Machine-learning estimates (not calculations).

ScRh on a gallium nitride (0001) substrate
functional: ML-r2SCAN
specific interfacial energy: 1.24 J m⁻²

Rb2ZnSnO4 [Pca21], neutral missing Rb atom (VRb), Rb-rich limit
functional: ML-r2SCAN
formation enthalpy: 4.26 eV

Ag2RuNbO6 [C2, #5], Dy replacing Ru
functional: ML-r2SCAN with HSE06 band edges
remark: further charges may be stable; 4f levels left out
trap level E_t − E_v (0/-1): 0.35 eV

amorphous C-Hf (11 at.% Hf, balance C, density 2.675 g/cm³)
functional: ML-r2SCAN+rVV10
remark: a learned potential made the glass
E_form: 0.43 eV atom⁻¹

amorphous niobium barium boron oxide (Nb0.71Ba0.17B0.12O2.125)
functional: ML-r2SCAN
remark: a learned potential made the glass
static relative permittivity ε_r: 18.9

BaPbV2O8 [C2/m]
functional: ML-r2SCAN
electron band mass: 1.98 m_e

Nd2SiSrO6 [R-3]
functional: ML-r2SCAN
r2SCAN electronic dielectric constant: 4.08

CsMgIn11 [C2/m]
functional: ML-r2SCAN+rVV10
bulk elastic modulus: 34.9 GPa

largely disordered IrPt on amorphous HfO2
functional: ML-r2SCAN
remark: a learned potential made the glass; this method failed a lab check
effective work function (EWF): 5.20 eV

CaNb4O11 [P6322], Nb_Ca–Ca_Nb double antisite, charge: 0
functional: ML-r2SCAN
E_f (close antisite pair): 2.82 eV

amorphous Pb47Al21Ge18Zr14 oxide
functional: ML-r2SCAN+rVV10
remark: a learned potential made the glass
mass density: 6.37 g/cm^3

LaPa3C4 [P4/mmm], neutral missing C atom (VC), C-rich limit
functional: ML-r2SCAN
formation enthalpy: 0.97 eV

Rb2Mg2Te3 [C2/c], neutral missing Rb atom (VRb), Rb-rich limit
functional: ML-r2SCAN+rVV10
formation enthalpy: 3.12 eV

SmAgUO5 [C2/m]
functional: ML-r2SCAN
ΔE_f: -2.92 eV atom⁻¹

tin in titanium at 450 K
functional: ML-r2SCAN
Gibbs free energy of grain boundary segregation: -0.24 eV

ordered Cs0.25Rb0.75Pb2I5 [C2/m]
functional: ML-r2SCAN
r2SCAN electronic dielectric constant: 4.99